Surrogate-model predictions

| Crystal | Symmetry | Case | Method | Result |
|---|---|---|---|---|
| Y3Al5O12 | Ia-3d | vanadium migration by the interstitial mechanism, garnet, charge +2 | ML-predicted HSE06 | migration barrier 1.16 eV |
| HfO2 | - | interstitial W atoms [+3], polar orthorhombic | ML-predicted HSE06 | energy barrier for diffusion (excluding formation) 3.19 eV |